Properties predicted by machine learning for materials that may not exist (not simulated directly)

ML-r²SCAN+rVV10 run on Y6AsTe3S2 (space group C2/m) finished: reflectance (550 nm) = 31.5 %
ML-r2SCAN meta-GGA run on trigonal Pd2MgO6 (space group P-31m) finished: reflectance (550 nm) = 25.2 %
ML-r2SCAN meta-GGA run on MnCoOsSc (space group P42/mmc) finished: reflectance (550 nm) = 53.1 %
ML-r²SCAN+rVV10 run on hexagonal SbN2Ag2 (space group P-62m) finished: reflectance (550 nm) = 31.0 %
ML-r2SCAN meta-GGA run on Mg10Ag12SnW (space group Cm) finished: reflectance (550 nm) = 72.4 %
ML-r2SCAN meta-GGA run on NiPd2Zn2 (space group C2/m) finished: reflectance (550 nm) = 60.6 %
ML-r2SCAN meta-GGA run on monoclinic Y5PdS4 (space group C2/m) finished: reflectance (550 nm) = 47.3 %
ML-r2SCAN meta-GGA run on La4RuPd3 (space group Pmm2) finished: reflectance (550 nm) = 52.4 %
ML-r2SCAN meta-GGA run on orthorhombic InHf3Bi (space group Cmcm) finished: reflectance (550 nm) = 50.9 %
ML-r2SCAN meta-GGA run on rhombohedral PdFeO2 (space group R-3m) finished: reflectance (550 nm) = 33.3 %
ML-r²SCAN+rVV10 run on orthorhombic MgNi2Bi (space group Amm2) finished: reflectance (550 nm) = 51.8 %
ML-r2SCAN meta-GGA run on tetragonal Ta4Pd3Zn (space group P4/mmm) finished: reflectance (550 nm) = 59.5 %